RuFe6Zr (Cmce) | ML-r²SCAN | energy of formation -0.07 eV/atom
LiPdGe2Te3 (Cm) | ML-HSE06 | energy of formation -0.36 eV/atom
triclinic CsSb2Br7 (P-1, triclinic) | ML-r²SCAN | energy of formation -0.97 eV/atom
hexagonal NbS (P6_3/mmc, hexagonal) | ML-r2SCAN+rVV10 | energy of formation -1.07 eV/atom
monoclinic BaCuP2O7 (P2_1/c, monoclinic) | ML-r2SCAN+U | energy of formation -2.55 eV/atom
tetragonal NdYBi6 (I4/mmm, tetragonal) | ML-r2SCAN+rVV10 | energy of formation -0.49 eV/atom
cubic ErZrB (F-43m, cubic) | ML-r²SCAN | energy of formation -0.25 eV/atom
YMnNi2 (P42/mcm) | ML-OFR2 | energy of formation -0.18 eV/atom